Task: estimate the ML-r²SCAN+rVV10 result for Fm-3m Al(100) on Fd-3m ZnAl2O4(110), fit 4 (remark: this method failed a lab check).
Answer: interfacial work of separation 1.53 J/m²

Task: estimate the ML-r²SCAN+rVV10 result for I4/mmm Ba2ZnN2(110) on Pm-3m BaSnO3(100) (remark: this method failed a lab check).
Answer: interfacial work of separation 2.34 J/m²

Task: estimate the ML-r²SCAN+rVV10 result for orthorhombic Zr<sub>3</sub>AlN(001) on top of hexagonal Tb(10-11) (remark: this method failed a lab check).
Answer: interfacial work of separation 2.60 J/m²

Q: What does ML-r²SCAN+rVV10 give for hexagonal Cr<sub>2</sub>AlC(0001) on top of hexagonal WSe<sub>2</sub>(0001) (remark: this method failed a lab check)?
A: The interfacial work of separation is 1.53 J/m².

Q: What does ML-r²SCAN+rVV10 give for tetragonal HgCdTe<sub>2</sub>(100) [zincblende (110)] on top of cubic MgS(100) (remark: this method failed a lab check)?
A: The interfacial work of separation is 0.22 J/m².

Task: estimate the ML-r²SCAN+rVV10 result for tetragonal BiOCl(001) on top of orthorhombic Sr<sub>3</sub>Sn<sub>2</sub>O<sub>7</sub>(100) (remark: this method failed a lab check).
Answer: interfacial work of separation 0.37 J/m²

Q: What does ML-r²SCAN+rVV10 give for orthorhombic PbCl<sub>2</sub>(100) on top of orthorhombic AlTaO<sub>4</sub>(010) (remark: this method failed a lab check)?
A: The interfacial work of separation is 0.58 J/m².

Task: estimate the ML-r²SCAN+rVV10 result for trigonal GeO<sub>2</sub>(10-11) on top of cubic Xe(111) (remark: this method failed a lab check).
Answer: interfacial work of separation 0.13 J/m²

Q: What does ML-r²SCAN+rVV10 give for Im-3m Ta(110) on P63mc AlN(11-20) (remark: this method failed a lab check)?
A: The interfacial work of separation is 2.77 J/m².

Task: estimate the ML-r²SCAN+rVV10 result for tetragonal CuBSe<sub>2</sub>(101) on top of orthorhombic CaBr<sub>2</sub>(100) (remark: this method failed a lab check).
Answer: interfacial work of separation 0.43 J/m²

Q: What does ML-r²SCAN+rVV10 give for I41/a BaMoO4(112) on P-4m2 AlGaAs2(100) [zincblende (110)] (remark: this method failed a lab check)?
A: The interfacial work of separation is 0.94 J/m².

Task: estimate the ML-r²SCAN+rVV10 result for orthorhombic SiS<sub>2</sub>(110) on top of cubic Si(110) (remark: this method failed a lab check).
Answer: interfacial work of separation 0.18 J/m²